Surrogate-model predictions

Task: estimate the ML-r2SCAN+rVV10 result for a cubic Na2Te (111)/tetragonal Cu2ZnSiTe4 (110) junction.
Answer: separation work 0.4 J m⁻²

Task: estimate the ML-r2SCAN+rVV10 result for an orthorhombic YF3 (101)/tetragonal PbTiO3 (100) junction.
Answer: separation work 0.8 J m⁻²

Task: estimate the ML-r2SCAN+rVV10 result for an orthorhombic GeS (100)/rhombohedral RbLuO2 (0001) junction.
Answer: separation work 0.3 J m⁻²

Q: What does ML-r2SCAN+rVV10 give for a cubic Ir3Ge7 (100)/orthorhombic RuAs2 (101) junction (remark: this method failed a lab check: work of separation)?
A: The separation work is 2.3 J m⁻².

Q: What does ML-r2SCAN+rVV10 give for a cubic PtAs2 (100)/tetragonal MgSiAs2 (101) junction?
A: The separation work is 1.1 J m⁻².

Task: estimate the ML-r2SCAN+rVV10 result for Pt (111)/molybdenum disilicide-type MoSi2 (001) (remark: this method has passed no lab check, and failed one on pairs that react).
Answer: ideal work of separation (W_sep) 4.9 J m⁻²

Q: What does ML-r2SCAN+rVV10 give for Fd-3m Pd13Te3(111) on P63/mmc Ti2GaC(0001)?
A: The separation work is 4.2 J m⁻².

Q: What does ML-r2SCAN+rVV10 give for Fm-3m Cu(110) on Fd-3m MgCu2(100)?
A: The separation work is 2.9 J m⁻².

Q: What does ML-r2SCAN+rVV10 give for an orthorhombic InGaN2 (010) [wurtzite (10-10)]/orthorhombic ZnGeN2 (010) junction?
A: The separation work is 2 J m⁻².

Q: What does ML-r2SCAN+rVV10 give for a cubic Ti3AlC (111)/cubic LaPd3 (111) junction?
A: The separation work is 3.3 J m⁻².

Task: estimate the ML-r2SCAN+rVV10 result for a hexagonal Zr5Al3C (0001)/cubic HoRh (111) junction.
Answer: separation work 3.9 J m⁻²

Task: estimate the ML-r2SCAN+rVV10 result for a hexagonal Hf5Ge3 (0001)/hexagonal YSi2 (10-10) junction.
Answer: separation work 2.9 J m⁻²